LiSi3N4 [Cmc21], P on Si's site by ML-r2SCAN with HSE06 band edges (remark: further charges may be stable) => transition level above valence band (+1/0) 3.82 eV
K2PdS2 [Immm] by ML-r2SCAN and r2SCAN+rVV10 => electronic permittivity 5.22
GaAs1−xSbx (x = 0.6875)/ZnS1−xTex (x = 0.9375) interface on a (001) Zn0.125Cd0.875Se substrate by ML-HSE06+SOC (remark: this method failed a lab check) => electron barrier from the first layer into the second 0.76 eV
HoPt2Si2 [P4/nmm, #129] by ML-r²SCAN (remark: 4f levels left out) => estimated band gap 0.00 eV